Machine-learning estimates, not calculations

estimated r²SCAN+rVV10 run on Ba2Nb5O9(001) [P4/mmm] deposited on SnO(001) [P4/nmm] (remark: this method failed a lab check: work of separation) finished: work of separation = 0.7 J/m²
estimated r²SCAN+rVV10 run on Pa-3 MgTe2(100) on P63/mmc BaNiO3(11-20) finished: work of separation = 0.9 J/m²